Estimates only: a machine-learned model predicted what each named method would give, and no value below is a calculation or measurement. Some random noise has been added.

For the defect-pair binding energy of an interstitial Mn atom and an interstitial Zr atom on neighbouring sites in CeO2 (remark: all defects neutral), ML-HSE06 yields 0.7 eV.
ML-HSE06 pair stabilization energy (energy saved by combining two neutral defects into a neutral complex) for interstitial Fe in the first coordination shell of an interstitial vanadium atom in wurtzite BeO: 0.05 eV.
Question: For the 1NN complex of Zr substituting for Al with F substituting for O in Al2O3 (R-3c), what is the pair dissociation energy (energy needed to split the neutral pair into isolated neutral defects) in ML-HSE06? Answer: 0.73 eV.
The table lists the ML-HSE06 association energy (energy released on pairing, with all species neutral) for rhombohedral LaAlO3 containing one Mo atom in an interstitial position and C at an interstitial site as nearest neighbours as about 4.7 eV.
Next is a defect pair in bixbyite In2O3 with the Pt interstitial next to substitutional Bi on the O site, where ML-HSE06 puts the defect binding energy (pair and separate parts all uncharged, positive means bound) at 2.79 eV.
ML-HSE06 predicts the defect binding energy (pair and separate parts all uncharged, positive means bound) for monolayer WS2 with an extra Ag atom on the monolayer sitting right next to an adsorbed Pd atom to be about 1.3 eV.
For the Be-on-Al substitution next to a single Al vacancy in θ-Al2O3, we find the ML-HSE06 neutral-pair binding energy to be 0.33 eV.
The neutral-pair binding energy (positive when the pair is more stable than its separate neutral parts) that ML-HSE06 assigns to Co at a site normally held by Ga and interstitial Sc on neighbouring sites in zinc-blende GaSb is about 1.44 eV.
For reference, the ML-HSE06 neutral binding energy (referenced to the two isolated neutral defects, positive if pairing is favoured) for a defect pair in SnO2 with a single Sb atom replacing Sn next to substitutional H on the O site is about 0.6 eV.
For the defect-defect binding energy of a defect pair in Cu2O (Pn-3m) with one Na atom in place of a host Cu atom next to the Na-on-Cu substitution (remark: all defects neutral), ML-HSE06 yields 0.7 eV.
The defect binding energy (pair and separate parts all uncharged, positive means bound) obtained with ML-HSE06 for a single S interstitial immediately neighbouring a single As atom replacing F in CaF2 (Fm-3m) is 4.01 eV.
Q: What is the ML-HSE06 binding energy (drop in energy from two distant neutral defects to one neutral pair) for the Pt interstitial next to interstitial Ni in Y2O3? A: 1.3 eV.
Within ML-HSE06, the neutral binding energy (referenced to the two isolated neutral defects, positive if pairing is favoured) for the Ni_Hf substitutional defect next to the Br-on-O substitution in hafnon, HfSiO4 comes to 6.0 eV.
Q: What is the ML-HSE06 binding energy (drop in energy from two distant neutral defects to one neutral pair) for BeO (P63mc) with the Cr_Be substitutional defect sitting right next to a single F atom replacing O? A: 1.2 eV.
Question: For P on the N sublattice and one As atom in place of a host N atom on neighbouring sites in wurtzite GaN (remark: all defects neutral), what is the pairwise binding energy in ML-HSE06? Answer: 0.36 eV.
